Estimated by a model fitted to DFT

surrogate HSE06 run on InGaZnO4 (space group P2/m), complex of As in place of one Zn atom and Ga at an O site, an ordered alloy finished: E_B (neutral) = 2.45 eV
ML-predicted HSE06 run on Y3Al5O12 (space group Ia-3d), W migration by the interstitial mechanism, garnet, charge +3 finished: energy barrier for diffusion (excluding formation) = 1.54 eV
ML-predicted HSE06 run on low quartz (SiO2), Si vacancy paired with an extra, interstitial H atom finished: binding energy (positive if they attract) (Fermi level at the valence band's top) = 1.47 eV
surrogate HSE06 run on anatase TiO2 (space group I41/amd), C_O-Ga_Ti complex finished: binding energy with the Fermi level at the conduction band's bottom = 0 eV
ML-HSE06 run on 2H-MoS2 (space group P63/mmc), Ca on the Mo sublattice as a nearest neighbour of N at a site normally held by S finished: charge-conserving binding energy for Ca_Mo(-1) + N_S(-1) → Ca_Mo–N_S(-2) = 0.35 eV
ML-predicted r2SCAN run on Si, diffusing Zr interstitials in the +1 charge state, diamond-cubic finished: long-range migration barrier = 2.3 eV
ML-predicted HSE06 run on wurtzite ZnO, Lu_Zn-Sc_Zn pair finished: neutral-state association energy = -0.41 eV
ML-predicted HSE06 run on monoclinic HfO2 (space group P21/c), Ba_Hf substitutional defect as a nearest neighbour of an interstitial Co atom (remark: shallow levels aren't counted) finished: ε(-2/-3) − E_V = 5.39 eV
ML-HSE06 run on zinc-blende ZnS (space group F-43m), Al_Zn-P_Zn pair finished: binding energy, neutral complex from neutral partners = 1.82 eV
ML-HSE06 run on wurtzite AlN, Na substituting for Al paired with the Ti-on-Al substitution at nearest-neighbour distance (remark: shallow levels aren't counted) finished: E_C − ε(-1/-2) = 0.88 eV
ML-estimated r2SCAN run on La2O3, Ta(i) with charge +5, hexagonal finished: activation energy for migration = 1.71 eV
surrogate HSE06 run on β-Si3N4, nearest-neighbour configuration of Si substituting for N and La on the Si sublattice finished: binding energy of the +4 complex = 5.24 eV
estimated r2SCAN run on 4H-SiC, +2 state of Mo_Si + V_Si complex finished: migration enthalpy = 5.2 eV
surrogate HSE06 run on WSe2 (space group P63/mmc), interstitial iron diffusion, bulk 2H, charge +3 finished: migration energy = 1.06 eV
ML-estimated HSE06 run on alpha-quartz GeO2, Ga_Ge-K_i pair finished: binding energy for Ga_Ge(0) + K_i(+1) → Ga_Ge–K_i(+1) = 0.5 eV
ML-predicted HSE06 run on diamond-cubic Ge (space group Fd-3m), F_Ge-Si_Ge complex finished: binding energy of the pair in charge state +2 = 0.3 eV
ML-predicted HSE06 run on cubic BN, extra, interstitial Ni atom beside a Mg atom occupying a B site finished: complex binding energy, Mg_B(-1) + Ni_i(0) → Mg_B–Ni_i(-1) = 0.77 eV
ML-predicted HSE run on bixbyite In₂O₃, interstitial vanadium paired with In-site Zr finished: association energy for n-type limit, EF = Ec (energy released on pairing) = -0.32 eV
surrogate HSE06 run on zinc-blende BAs, Be_B-Ga_B complex finished: equilibrium binding energy at the conduction band's bottom = -0.03 eV
ML-estimated HSE06 run on ZnTe, Fe_Zn–V_Zn pair in charge state -2, zinc-blende finished: migration barrier = 1.29 eV
ML-predicted HSE06 run on rutile SnO2 (space group P42/mnm), B_Sn-N_O pair finished: E_B (neutral) = 0.93 eV
estimated HSE06 run on monoclinic ZrO2, Na occupying one Zr site with one N atom in place of a host O atom as its nearest neighbour finished: complex binding energy, N_O(+3) + Na_Zr(-1) → N_O–Na_Zr(+2) = 3.34 eV
ML-estimated HSE06 run on zinc-blende GaP, Ag at a Ga site next to substitutional Hf on the Ga sublattice finished: binding energy (Fermi level at the conduction band's bottom) = 0.74 eV
ML-predicted r2SCAN run on diamond, As on interstitial sites with charge -1 finished: migration barrier = 5.13 eV